a-Zr29.8Si5.3O54.5N10.4 | ML-r2SCAN+rVV10 (remark: a learned potential made the glass) | modulus of elasticity: 136 GPa
amorphous niobium-germanium-arsenic (39 at.% Nb, 37 at.% Ge and 24 at.% As) | ML-r2SCAN+rVV10 (remark: a learned potential made the glass) | modulus of elasticity: 100 GPa
amorphous Al54Zr25Cu21 oxynitride with 41% N | ML-r2SCAN+rVV10 (remark: a learned potential made the glass) | modulus of elasticity: 148 GPa
a-Sn17Te10.8Zn8.3O63.9 | ML-r2SCAN+rVV10 (remark: a learned potential made the glass) | modulus of elasticity: 87 GPa
a-Ta22.8Zn5Ti3.4O68.8 | ML-r2SCAN+rVV10 (remark: a learned potential made the glass) | modulus of elasticity: 95 GPa
a-Si31In7.7O36.8N24.5 | ML-r2SCAN+rVV10 (remark: a learned potential made the glass) | modulus of elasticity: 129 GPa
amorphous Ga39Al25Si23Sb13 oxide | ML-r2SCAN+rVV10 (remark: a learned potential made the glass) | modulus of elasticity: 98 GPa
a-Ti21.2Ta10.4O68.4 | ML-r2SCAN+rVV10 (remark: a learned potential made the glass) | modulus of elasticity: 108 GPa
a-SiB1.6C3.067N (density 2.854 g/cm³) | ML-r2SCAN+rVV10 (remark: a learned potential made the glass) | modulus of elasticity: 341 GPa
a-BC:H (87 at.% B, 3 at.% C and 10 at.% H, density 1.626 g/cm³) | ML-r2SCAN+rVV10 (remark: a learned potential made the glass) | modulus of elasticity: 144 GPa
amorphous In50B34Fe11Al5 oxide | ML-r2SCAN+rVV10 (remark: a learned potential made the glass) | modulus of elasticity: 92 GPa
a-Na27.4Ba19.2B8.2O45.2 | ML-r2SCAN+rVV10 (remark: a learned potential made the glass) | modulus of elasticity: 37.6 GPa